Surrogate-model predictions

Formula & Space group & Case & Functional & Result \\
\hline
β-Ga2O3 & C2/m & Al on Ga's site next to interstitial K & estimated HSE & binding energy (positive if they attract) (Al_Ga(0) + K_i(+1) → Al_Ga–K_i(+1)) 0.07 eV \\
monoclinic HfO2 & P21/c & W on Hf's site next to interstitial Cr & surrogate HSE & binding energy (positive if they attract) (W_Hf(+1) + Cr_i(+1) → W_Hf–Cr_i(+2)) 0.31 eV \\